Ge2Sb6P3S14 in #166 by ML-DD-r2SCANH with spin-orbit coupling → estimated energy band gap 0.85 eV
HgSb4Te7 (01-11) surface in #164 by ML-r2SCAN+rVV10 → work function φ 4.61 eV
Gd3InO6 in #148, hydrogen interstitial (H_i) by an ML model of the study of a defect (r2SCAN, against HSE06's band edges) (remark: further charges may be stable) → defect formation enthalpy at mid-gap EF under the growth conditions most favourable to the defect 0.78 eV
CaFe2O4-type BaDy2O4, interchange of one Ba atom and one Dy atom, charge: 0 by ML-r2SCAN → site-exchange energy for two neighboring atoms 2.17 eV